Estimates, from a fitted model

Columns: ML-estimated band gap [eV]; ML-estimated thermal conductivity λ [W/m·K]
LaGa3Se6: 2.21 0.69
Li0.4Ni0.6IO3: 3.43 1.7
Cmc21 SmInNi2Se5: 0.81 1.1
NbEu3As3O: 0.70 1.7
Bi2BaO4: 3.00 1.6
IrCCl2O: 2.63 2.5
NaCdRhO3: 1.67 3.0
HfAg2Ba2S5: 1.94 0.65